Estimates, from a fitted model

Columns: ML-estimated atomic volume [Å³]; ML-estimated tensile modulus [gigapascals]; ML-estimated Debye θ [K]; ML-estimated formation enthalpy [eV/atom]
Rb2SnMgSe4 (rubidium tin magnesium selenide) = 30.9 26.4 170 -1.14
ZrMnSn2O7 (zirconium manganese tin oxide) = 12.04 203 490 -2.47
CuCs20S2N2O14 = 28.8 20.0 130 -1.42
tetragonal Cs5N5FeCl6O13 (P4/nmm, No. 129) = 20.9 17.1 170 -1.08
monoclinic H3MoAsO7 (P21/m, No. 11) = 11.76 45.4 320 -1.43
Ga0.1P0.9 (gallium phosphide) = 20.4 63 350 -0.14
V6Fe4Cu3S24 (vanadium iron copper sulfide) = 18.74 72 340 -0.69
KYbO2 (potassium ytterbium oxide) = 15.27 128 370 -3.01